Surrogate-model predictions

According to ML-predicted HSE06, Si at an As site paired with Y substituting for B in zinc-blende BAs has a binding energy for E_F pinned at the conduction band's bottom of -0.05 eV.

At the ML-predicted HSE06 level, the Ga_Si-N_i pair in 4H-SiC shows a binding energy at E_F = the conduction band's bottom of -0.55 eV.

According to ML-predicted HSE06, Ni on Ca's site next to interstitial O in cubic CaF2 has a binding energy (positive if they attract) (Ni_Ca(0) + O_i(0) → Ni_Ca–O_i(0)) of 0.6 eV.

According to ML-predicted HSE06, Te on O's site next to interstitial H in α-Al2O3 has a binding energy (positive if they attract) (between neutral defects) of 0.2 eV.

According to surrogate HSE06, Li occupying one Zr site and F occupying one O site side by side in Hf0.5Zr0.5O2 in hafnia's polar orthorhombic form, with Hf and Zr in alternate (001) planes has a fixed-charge binding energy for F_O(+1) + Li_Zr(-3) → F_O–Li_Zr(-2) of 1.18 eV.

According to ML-estimated HSE06, W replacing a Ga atom beside Mg at a Ga site in zinc-blende GaSb [F-43m] has a binding energy (Fermi level at mid-gap) of 0.26 eV.

According to ML-predicted HSE06, a single Cl atom replacing O and the O vacancy side by side in MgO [Fm-3m] has a fixed-charge binding energy for Cl_O(+1) + v_O(+2) → Cl_O–v_O(+3) of -0.51 eV.

According to ML-HSE06, an O interstitial beside Na in place of one Ga atom in wurtzite GaN has a binding energy for E_F pinned at the conduction band's bottom of -0.6 eV.

According to surrogate HSE06, the Ge_Zn-F_i pair in sphalerite (ZnS) has an equilibrium binding energy at the conduction band's bottom of 0.28 eV.

According to ML-HSE06, the Sr_Ga-Co_i complex in CuAu-I ordered InGaAs2 [P-4m2] (an ordered alloy) has a E_B (neutral) of 1.09 eV.

At the ML-predicted HSE06 level, the 1NN complex of Cl substituting for Se with Ca at a site normally held by W in 2H-WSe2 shows a pair binding energy (Ca_W(-1) + Cl_Se(+1) → Ca_W–Cl_Se(0)) of 1.44 eV.

According to ML-predicted HSE06, a complex of substitutional magnesium on the lanthanum sublattice and substitutional zinc on the lanthanum sublattice in A-La2O3 has a binding energy with the Fermi level at mid-gap of 0.14 eV.